Machine-learning estimates, not calculations

ML-predicted HSE06 predicts that the complex formed by a native silicon interstitial and substitutional barium on the silicon site (Si_i–Ba_Si) in sinoite (Si2N2O) (remark: shallow levels aren't counted) has a transition level above valence band (+2/+1) of 0.8 eV.
surrogate HSE06 gives the complex formed by substitutional rhenium on the indium site and substitutional boron on the indium site (Re_In–B_In) in InGaZnO4 (space group P2/m, #10) (ordered alloy phase) (remark: shallow levels aren't counted) a transition level above valence band (+2/+1) of 2.28 eV.
surrogate HSE06 gives B on Sn's site next to interstitial H in rutile SnO2 (space group P42/mnm) (remark: shallow levels aren't counted) a transition level above valence band (+2/+1) of 0.17 eV.
ML-estimated HSE06 gives the complex formed by potassium at an interstitial site and substitutional tantalum on the gallium site (K_i–Ta_Ga) in beta-Ga2O3 (remark: shallow levels aren't counted) a transition level above valence band (+2/+1) of 3.4 eV.
ML-predicted HSE06 predicts that the complex formed by substitutional sodium on the silicon site and substitutional iron on the silicon site (Na_Si–Fe_Si) in beta-Si3N4 (remark: shallow levels aren't counted) has a transition level above valence band (-1/-2) of 1.8 eV.
ML-HSE06 gives the complex formed by substitutional nickel on the hafnium site and substitutional manganese on the hafnium site (Ni_Hf–Mn_Hf) in m-HfO2 (remark: shallow levels aren't counted) a transition level above valence band (0/-1) of 1.48 eV.
ML-predicted HSE06 predicts that the complex formed by potassium at an interstitial site and a gallium-on-arsenic antisite defect (K_i–Ga_As) in zinc-blende GaAs (remark: shallow levels aren't counted) has a transition level above valence band (+1/0) of 0.2 eV.
surrogate HSE06 gives the complex formed by substitutional gallium on the indium site and substitutional silver on the indium site (Ga_In–Ag_In) in zinc-blende InP (space group F-43m, #216) (remark: shallow levels aren't counted) a transition level above valence band (-1/-2) of 0.61 eV.
ML-predicted HSE06 predicts that Si on Zr's site next to interstitial C in monoclinic ZrO2 (space group P21/c) (remark: shallow levels aren't counted) has a transition level above valence band (0/-2) of 3.75 eV.
ML-estimated HSE06 predicts that the complex formed by substitutional strontium on the hafnium site and substitutional iron on the zirconium site (Sr_Hf–Fe_Zr) in HfZrO4 (space group Pc, #7) (ordered alloy phase) (remark: shallow levels aren't counted) has a transition level above valence band (-1/-2) of 1.6 eV.
ML-estimated HSE06 gives the complex formed by substitutional carbon on the oxygen site and substitutional arsenic on the oxygen site (C_O–As_O) in rutile GeO2 (remark: shallow levels aren't counted) a transition level above valence band (+1/0) of 2.67 eV.
ML-estimated HSE06 gives the complex formed by substitutional tin on the silicon site and substitutional rhenium on the silicon site (Sn_Si–Re_Si) in α-quartz SiO2 (space group P3221, #154) (remark: shallow levels aren't counted) a transition level above valence band (+1/0) of 4.16 eV.
ML-HSE06 gives the complex formed by potassium at an interstitial site and substitutional chlorine on the carbon site (K_i–Cl_C) in 4H-SiC (remark: shallow levels aren't counted) a transition level above valence band (+1/0) of 2.27 eV.
ML-HSE06 predicts that the complex formed by substitutional lithium on the aluminum site and substitutional boron on the aluminum site (Li_Al–B_Al) in α-Al2O3 (space group R-3c, #167) (remark: shallow levels aren't counted) has a transition level above valence band (+1/0) of 0.84 eV.
estimated HSE06 predicts that As on N's site next to Hf on Ga's site in wurtzite GaN (space group P63mc) (remark: shallow levels aren't counted) has a transition level above valence band (+2/+1) of 0.04 eV.
estimated HSE06 gives the complex formed by hydrogen at an interstitial site and substitutional indium on the gallium site (H_i–In_Ga) in zinc-blende GaSb (remark: shallow levels aren't counted) a transition level above valence band (+1/-1) of 0.48 eV.
surrogate HSE06 gives the complex formed by substitutional tin on the aluminum site and substitutional silicon on the aluminum site (Sn_Al–Si_Al) in zinc-blende AlAs (space group F-43m, #216) (remark: shallow levels aren't counted) a transition level above valence band (+1/0) of 2.03 eV.
surrogate HSE06 predicts that the silver–vacancy pair (V_C–Ag_C) in diamond (C) (remark: shallow levels aren't counted) has a transition level above valence band (-1/-2) of 3.33 eV.
estimated HSE06 gives the complex formed by substitutional scandium on the lanthanum site and substitutional lithium on the aluminum site (Sc_La–Li_Al) in rhombohedral LaAlO3 (space group R-3c, #167) (remark: shallow levels aren't counted) a transition level above valence band (+2/+1) of 0.25 eV.
surrogate HSE06 predicts that the complex formed by nickel at an interstitial site and hydrogen at an interstitial site (Ni_i–H_i) in wurtzite AlN (space group P63mc, #186) (remark: shallow levels aren't counted) has a transition level above valence band (+2/+1) of 1.45 eV.
ML-HSE06 gives the complex formed by substitutional carbon on the tin site and substitutional carbon on the oxygen site (C_Sn–C_O) in α-SnO (remark: shallow levels aren't counted) a transition level above valence band (+1/0) of 0.45 eV.
ML-estimated HSE06 predicts that the complex formed by oxygen at an interstitial site and substitutional palladium (O_i–Pd_Si) in c-Si (remark: shallow levels aren't counted) has a transition level above valence band (0/-1) of 0.94 eV.
ML-predicted HSE06 gives the complex formed by substitutional tellurium on the oxygen site and substitutional hafnium on the lanthanum site (Te_O–Hf_La) in A-type La2O3 (remark: shallow levels aren't counted) a transition level above valence band (+7/+5) of 0.71 eV.
ML-predicted HSE06 gives the complex formed by substitutional rhenium on the beryllium site and substitutional fluorine on the oxygen site (Re_Be–F_O) in alpha-BeO (remark: shallow levels aren't counted) a transition level above valence band (+3/+2) of 3.01 eV.